Formula, Theory, Interface energy [J/m²]
Rh2Si on CdSe(10-10), ML-DFT-r2SCAN, 1.21
Nb3Ga2 on GaN(0001), ML-DFT-r2SCAN, 1.71
TiSe/AlGaN2(0001) Schottky junction, ML-DFT-r2SCAN, 0.07
AuCu3/AlP(110) Schottky junction, ML-DFT-r2SCAN, 1.02
NiAs2/β-Ga2O3(001) Schottky junction, ML-DFT-r2SCAN, 1.69
HfB2/BeTe(001) Schottky junction, ML-DFT-r2SCAN, 1.93
"ErBi/Si(100) Schottky junction, with S segregation", ML-DFT-r2SCAN, 0.47
V3Pt/β-Ga2O3(100) Schottky junction, ML-DFT-r2SCAN, 0.27